Estimated by a model fitted to DFT

## Sr3SnO(100) covered by Pt3Ge2(101)
ML-r2SCAN+rVV10 results
work of separation: 1.98 J m-2

## sodium(110) on a shcherbinaite-structured vanadium pentoxide (001) substrate
ML-r2SCAN+rVV10 results
remark: this method failed a lab check: a work of adhesion's change between two substrates
work of separation: 2.12 J m-2